A fitted model's guesses for real and hypothetical materials:

Compound & Functional & Remark & Work of separation (WoS) [J/m²] \\
\hline
trigonal CaCd$_2$P$_2$ (0001) grown on trigonal CaSb$_2$O$_6$ (10$\bar{1}$2) & ML-r2SCAN+rVV10 & this method failed a lab check & 1.0 \\
Pm-3m KZnF3(100) on I4/mmm Ba3In2O6(001) & ML-r2SCAN+rVV10 & this method failed a lab check & 2.0 \\
trigonal BaMg$_2$P$_2$ (0001) grown on rhombohedral MoS$_2$ (0001) & ML-r2SCAN+rVV10 & this method failed a lab check & 0.5 \\
rhombohedral RbTbS$_2$ (10$\bar{1}$4) grown on cubic ZnAl$_2$O$_4$ (111) & ML-r2SCAN+rVV10 & this method failed a lab check & 1.9 \\
monoclinic Al$_2$O$_3$ (100) grown on rock-salt KH (100) & ML-r2SCAN+rVV10 & this method failed a lab check & 0.5 \\
C15 MgCu$_2$ (110) grown on cubic YNiBi (110) & ML-r2SCAN+rVV10 & this method failed a lab check & 2.3 \\
rhombohedral MoB$_2$ (10$\bar{1}$4) grown on bcc K (100) & ML-r2SCAN+rVV10 & this method failed a lab check & 1.1 \\
hcp Lu (10$\bar{1}$0) grown on hexagonal Si$_3$N$_4$ (10$\bar{1}$0) & ML-r2SCAN+rVV10 & this method failed a lab check & 3.8 \\
orthorhombic Ag$_3$PSe$_4$ (010) grown on tetragonal BaTiO$_3$ (100) & ML-r2SCAN+rVV10 & this method failed a lab check & 0.5 \\
P4/nmm PrSF(001) on F-43m CdTe(110) & ML-r2SCAN+rVV10 & this method failed a lab check & 0.3 \\
trigonal SiTe$_2$ (0001) grown on monoclinic Nb$_2$Se (100) & ML-r2SCAN+rVV10 & this method failed a lab check & 1.1 \\
cubic PbTe (100) grown on cubic BeS (110) & ML-r2SCAN+rVV10 & this method failed a lab check & 0.2 \\
cubic NaBr (100) grown on orthorhombic PdP$_2$O$_6$ (010), coincidence cell 2 & ML-r2SCAN+rVV10 & this method failed a lab check & 0.2 \\
I4/mcm KN3(001) on P-3m1 Co2AlSi2(0001) & ML-r2SCAN+rVV10 & this method failed a lab check & 0.8 \\
cubic ErSb (100) grown on tetragonal AlInP$_2$ (100) [zincblende (110)] & ML-r2SCAN+rVV10 & this method failed a lab check & 0.7 \\
C49 ZrSi$_2$ (001) grown on bcc Na (100), coincidence cell 4 & ML-r2SCAN+rVV10 & this method failed a lab check & 1.1 \\
orthorhombic SrN$_6$ (113) grown on cubic Rb$_2$Se (111) & ML-r2SCAN+rVV10 & this method failed a lab check & 0.3 \\
bcc Cr (100) grown on orthorhombic TiP$_2$S$_6$ (100) & ML-r2SCAN+rVV10 & this method failed a lab check & 2.3 \\
Fm-3m Rh2P(100) on Pm-3m Pb3Ge(100) & ML-r2SCAN+rVV10 & this method failed a lab check & 3.2 \\
cubic PtSn$_2$ (110) grown on stannite Cu$_2$CdGeS$_4$ (001) & ML-r2SCAN+rVV10 & this method failed a lab check & 0.6 \\
P63/mmc TaS2(0001) on R-3 CrCl3(0001) & ML-r2SCAN+rVV10 & this method failed a lab check & 0.2 \\
hexagonal K$_3$As (0001) grown on cubic BP (110), coincidence cell 3 & ML-r2SCAN+rVV10 & this method failed a lab check & 0.6 \\
cubic YbHg (100) grown on cubic BaSnO$_3$ (110), coincidence cell 2 & ML-r2SCAN+rVV10 & this method failed a lab check & 3.2 \\
rhombohedral Pt$_3$Te$_4$ (0001) grown on tetragonal SnO$_2$ (100), coincidence cell 2 & ML-r2SCAN+rVV10 & this method failed a lab check & 0.4 \\